Machine-learning estimates for real and hypothetical materials:

We ran ML-DFT (r2SCAN) on TiCuAl2 (R3m) and found that its transport spin polarisation is -15 %.

When Ag9Fe6Cr(VO4)8 (#6) is calculated with ML-r2SCAN+U, the maximum magnetic moment on an individual atom is 3.9 μ_B.

We ran ML-DFT (r2SCAN) on Ta3SbMo2 (#65) and found that its plasmonic quality factor −ε1/ε2 at 633 nm is 0.00.

When Zr2Pt2InSb (Cm) is calculated with ML-r2SCAN+SOC, the r2SCAN-calculated gap including spin-orbit effects is 0.95 eV.

We ran ML-r2SCAN+U and HSE06 on Co3Cu3PtPbO8 (#53) and found that its total IR intensity is 8868 km/mol.

When SrCu2Zn3 (#63) is calculated with ML-DFT (r2SCAN), the optical reflectivity R at 650 nm is 73.3 %.

We ran ML-DFT (r2SCAN) on Ca6AlZn2Ga12Pt9 (P-4m2) and found that its single-crystal elastic constant C12 is 78 GPa.

We ran ML-DFT (r2SCAN) on the (102) face of K8La2MgAl2OsO13 (#11) and found that its predicted electronic band gap of the surface is 0.49 eV.